crystal	space group	theory	second-order elastic constant C11 [GPa]
Ti3CO3	P21/m, monoclinic	ML-r2SCAN	345
Ti3Sn5	Im-3m, cubic	ML-r2SCAN	145
Y8Bi19Rh9	Imma, orthorhombic	ML-r2SCAN	120
SrNiGa3	I4mm, tetragonal	ML-r2SCAN	129
Ta4SnC2N	P3m1, trigonal	ML-r2SCAN	394
Y4PtAg3	Pmm2, orthorhombic	ML-r2SCAN	91
La13Ta4Ge11N3	R-3m, rhombohedral	ML-r2SCAN	148
ordered Zn3.5Mg0.5Ag	I4/mmm, tetragonal	ML-r2SCAN	100
Cu3Ge5P6	I-43m, cubic	ML-r2SCAN	151
Cr2Ta3B6	Cmmm, orthorhombic	ML-r2SCAN	588
ZnMnS2	R3m, rhombohedral	ML-r2SCAN+rVV10	109
Ca4Mg13Al13Ag4	I-4m2, tetragonal	ML-r2SCAN	98
Ca3ScRe3Si9Ru3	P-4m2	ML-r2SCAN	263
Cu2MnGeS4	Pmn21, orthorhombic	ML-r2SCAN	120
ordered GeTe0.5Se0.5	R3m, rhombohedral	ML-r2SCAN+rVV10	83
V2RuGe	Ama2, orthorhombic	ML-r2SCAN	404